In place of calculations or measurements, all entries below give a machine-learned model's estimate of what the named method would yield. Some random noise has been added.

With the ML-estimated DFT-r2SCAN functional, the segregation energy (dopant energy at the best interface site minus that inside the semiconductor) for the Co_i defect at the junction of ScNi2Ga and silicon(001) (remark: an idealized interface) works out to -1.9 eV.
Turning to rhodium(111) on lanthanum aluminate (10-14) (rhombohedral perovskite type) with 9.1 atoms of nitrogen per square nanometre where the two meet (remark: not checked against measurements), the ML-estimated DFT-r2SCAN work of separation (relaxed, with the impurity staying on whichever surface gives the lower energy) amounts to 0.5 J/m².
Result for a vacancy of Si next to Co on Si's site in HfSiO4 (I41/amd), ML-estimated DFT-HSE06 level, pair binding energy (energy cost of separating the pair) for neutral defects: 0.1 eV.
The ML-estimated r2SCAN+rVV10 work of separation (relaxed, with the impurity staying on whichever surface gives the lower energy) for the platinum(111)/zirconia(001) (baddeleyite structure) interface with nitrogen at 0.60 monolayer coverage (remark: this method failed a lab check: a work of adhesion's change between two substrates) is 0.76 J/m².
Using ML-estimated DFT-r2SCAN, we find that the solute segregation energy (energy with the dopant at its preferred interface site less that with it in the semiconductor) for beryllium on a host lattice site at the germanium(110) face beneath a layer of ZrRh3 (remark: an idealized interface) is -0.9 eV.
This section concerns a film of lead(001) on Ta-terminated tantalum diboride (0001) (aluminium diboride type) with 12.1 atoms of sulfur per square nanometre at the interface (remark: not checked against measurements), whose relaxed film-substrate work of separation in ML-estimated DFT-r2SCAN is 0.0 J/m².
The impurity-modified work of separation obtained with ML-estimated r2SCAN+rVV10 for the copper(111)/Ta-terminated ditantalum nitride (0001) (ε-Fe2N type) junction incorporating 5.5 atoms of fluorine per square nanometre (remark: this method has passed no lab check, and failed one on pairs that react) is 1.7 J/m².
[ML-estimated DFT-HSE06] The E_bind (energy released on pairing) for neutral defects for Sr on Si's site next to vanadium on Si's site in zinc-blende SiGe (F-43m, an ordered alloy) is 1.2 eV.
Based on ML-estimated DFT-r2SCAN, the work of separation (relaxed separated slabs minus the joined interface, per unit area, with the impurity on its preferred side) for the chromium(110)-on-calcium fluoride (111) (fluorite type) interface carrying 6.9e14 carbon atoms per square centimetre (remark: not checked against measurements) is estimated at 0.1 J/m².
What does ML-estimated DFT-HSE06 give for the association energy for neutral pair from neutral constituents (energy released on pairing) of the complex formed by Cu on the Ge site and Cu on the Si site in zinc-blende SiGe (ordered alloy phase)? 0.5 eV.
As for a single hafnium interstitial at the interface of magnesium on SiGe(001) (remark: an idealized interface), the interfacial dopant segregation energy with ML-estimated DFT-r2SCAN comes out at -2.57 eV.
The table lists the ML-estimated DFT-r2SCAN interface segregation energy for interstitial niobium sitting between the tantalum digermanide film and the germanium(110) surface (remark: an idealized interface) as -3.18 eV.
For reference, the ML-estimated DFT-r2SCAN interfacial segregation energy for substitutional bismuth placed at the zinc (hcp)-on-silicon(110) interface (remark: an idealized interface) is -1.90 eV.
The complex binding energy for neutral defects (isolated defects minus complex) that ML-estimated DFT-HSE06 assigns to the Li interstitial next to the Hf interstitial in zincblende Si0.5Ge0.5 (alloy in an ordered configuration) is 0.4 eV.
Next is bismuth on a host lattice site in the interfacial region of zirconium nitride/germanium(001) (remark: an idealized interface), where ML-estimated DFT-r2SCAN puts the dopant segregation energy at about -1.69 eV.
The value we adopt for the ML-estimated DFT-HSE06 binding energy Eb (neutral defects, > 0 is attractive) of a pair made of substitutional Li on the Cu site and substitutional Ni on the Cu site (Li_{Cu}–Ni_{Cu}) in cuprite copper(I) oxide is about 0.8 eV.
